ML-r2SCAN gives amorphous Y34As7Se51Te8 (remark: a learned potential made the glass) a static dielectric constant of 20.

ML-r2SCAN gives amorphous B55Hf45 oxynitride with 12% N (remark: a learned potential made the glass) a static dielectric constant of 11.

ML-r2SCAN gives amorphous Zn75As25 oxide (remark: a learned potential made the glass) a static dielectric constant of 12.

ML-r2SCAN predicts that La23.6Ti9.5Al5O61.9 glass (remark: a learned potential made the glass) has a static dielectric constant of 23.